Machine-learning estimates, not calculations

We ran ML-estimated r2SCAN+rVV10 on Pnma Ir2Si(100) on Fm-3m Co2FeAl(100) and found that its work of interfacial separation is 4.2 J/m2.

We ran ML-estimated r2SCAN+rVV10 on Pnnm Ti2Se(100) on Fm-3m Al(100) and found that its work of interfacial separation is 2.6 J/m2.

When P-3m1 Ag2F(10-10) on Fd-3m TiW(100) [bcc (100)] is calculated with ML-estimated r2SCAN+rVV10, the work of interfacial separation is 3.4 J/m2.

When TmOI(001) on top of Ga₂AsP(001) [zincblende (100)] is calculated with ML-estimated r2SCAN+rVV10, the work of interfacial separation is 0.4 J/m2.

When Zr₅Si₃(0001) on top of Ta(110) is calculated with ML-estimated r2SCAN+rVV10, the work of interfacial separation is 4.2 J/m2.

We ran ML-estimated r2SCAN+rVV10 on IrO₂(101) on top of AgGaSe₂(101) (remark: this method failed a lab check: work of separation) and found that its work of interfacial separation is 1.4 J/m2.

We ran ML-estimated r2SCAN+rVV10 on PtGe(001) on top of Li₂CN₂(100) (remark: this method failed a lab check: work of separation) and found that its work of interfacial separation is 0.7 J/m2.

When LuS(100) on top of Hf₅Ge₃(101̄0) is calculated with ML-estimated r2SCAN+rVV10, the work of interfacial separation is 2.4 J/m2.

We ran ML-estimated r2SCAN+rVV10 on Pm-3m CoGa(110) on Pnma BiCuS2(100) (remark: this method failed a lab check: work of separation) and found that its work of interfacial separation is 1.4 J/m2.

We ran ML-estimated r2SCAN+rVV10 on CoPt(100) on top of Ti₅Si₃(0001) and found that its work of interfacial separation is 4.9 J/m2.

We ran ML-estimated r2SCAN+rVV10 on P-421m BaS3(100) on Pnma MoO3(100) and found that its work of interfacial separation is 0.4 J/m2.

When HfB₂(112̄0) on top of NaAlF₄(010) is calculated with ML-estimated r2SCAN+rVV10 (remark: this method failed a lab check: work of separation), the work of interfacial separation is 1.2 J/m2.

We ran ML-estimated r2SCAN+rVV10 on NaI(100) on top of ScNiSb(110) and found that its work of interfacial separation is 0.5 J/m2.

When Ti₃AlC(110) on top of YCu₅(0001) is calculated with ML-estimated r2SCAN+rVV10, the work of interfacial separation is 3.4 J/m2.

We ran ML-estimated r2SCAN+rVV10 on ZnAl₂S₄(110) on top of tetragonal ZrO₂(100) and found that its work of interfacial separation is 0.8 J/m2.

When Ta(110) on VSi2(11−21) (C40 structure) is calculated with ML-estimated r2SCAN+rVV10 (remark: this method has passed no lab check, and failed one on pairs that react), the work of separation (WoS) is 4.3 J/m2.